Machine-learning estimates, not calculations

Within ML-estimated r²SCAN+rVV10, Nb2C(201) [Pnma] on ThGe(100) [Fm-3m] is found to have a W_sep of 2.99 J/m2.

Within ML-estimated r²SCAN+rVV10, Pd16S7(110) [I-43m] on IrSb3(110) [Im-3] (remark: this method failed a lab check: work of separation) is found to have a W_sep of 2.53 J/m2.

Ta3B2(110) [P4/mbm] on YGe(010) [Cmcm] was studied in ML-estimated r²SCAN+rVV10, where its W_sep equals 3.31 J/m2.

Within ML-estimated r²SCAN+rVV10, P63/mmc MoSe2(0001) on P2/c ZnWO4(110) is found to have a W_sep of 0.44 J/m2.

Within ML-estimated r²SCAN+rVV10, LaPd3(100) [Pm-3m] on WB(001) [I4_1/amd] is found to have a W_sep of 3.5 J/m2.

Within ML-estimated r²SCAN+rVV10, Imm2 Cu2GeTe3(010) on Pbam Y4C5(110) is found to have a W_sep of 1.34 J/m2.

R-3m PtCoO2(0001) on Fm-3m TbN(100) was studied in ML-estimated r²SCAN+rVV10 (remark: this method failed a lab check: work of separation), where its W_sep equals 3.95 J/m2.

Pm-3m ScRh3(100) on Fm-3m Au(100) was studied in ML-estimated r²SCAN+rVV10, where its W_sep equals 3.52 J/m2.

Lu(0001) [P6_3/mmc] on LaYO3(100) [Pnma] was studied in ML-estimated r²SCAN+rVV10 (remark: this method failed a lab check: work of separation), where its W_sep equals 2.17 J/m2.

Within ML-estimated r²SCAN+rVV10, Mo3Al2C(100) [P4_132] on NdBO3(101) [Pnma] (remark: this method failed a lab check: work of separation) is found to have a W_sep of 1.43 J/m2.

TiSi2(021) [Cmcm] on Cu3Au(110) [Pm-3m] was studied in ML-estimated r²SCAN+rVV10, where its W_sep equals 3.09 J/m2.

P4/mmm MnPt(101) on Pn-3m SiC2N4(111) was studied in ML-estimated r²SCAN+rVV10 (remark: this method failed a lab check: work of separation), where its W_sep equals 1.17 J/m2.